Q: What does ML-r²SCAN with HSE06 band edges give for F_{O} in Y6TeO12 (R-3) (remark: further charges may be stable)?
A: The (+/0) thermodynamic transition level above the valence band edge is 3.56 eV.

Q: What does ML-DFT-HSE06 give for Mg_{Cu} in alpha-copper(I) tetrachloroaluminate (remark: further charges may be stable)?
A: The (+/0) thermodynamic transition level above the valence band edge is 3.34 eV.

Q: What does ML-DD-RSH-CAM give for Cl on O's site in Sr2(NO3)(OH)3 (P-62m) (remark: further charges may be stable)?
A: The (+/0) thermodynamic transition level above the valence band edge is 2.78 eV.

Task: estimate the ML-DFT-HSE06 result for Zn_{Si} in indium disilicate (C2/m) (remark: further charges may be stable).
Answer: (+/0) thermodynamic transition level above the valence band edge 0.82 eV

Q: What does ML-r²SCAN with HSE06 band edges give for In_{Nb} in NbBe11LiO13 (P3m1) (remark: further charges may be stable)?
A: The (+/0) thermodynamic transition level above the valence band edge is 0.79 eV.

Task: estimate the ML-DFT-HSE06 result for Sc_{i} in scandium pyrogermanate (Fd-3m) (remark: further charges may be stable).
Answer: (+/0) thermodynamic transition level above the valence band edge 5.04 eV

Task: estimate the ML-r²SCAN with HSE06 band edges result for Nd on Ag's site in SrAgP (P63/mmc) (remark: further charges may be stable; 4f levels left out).
Answer: (+/0) thermodynamic transition level above the valence band edge 0.71 eV

Q: What does ML-DFT-HSE06 give for Sb_{Sn} in SnTiCa2Si2O10 (P-1) (remark: further charges may be stable)?
A: The (+/0) thermodynamic transition level above the valence band edge is 3.94 eV.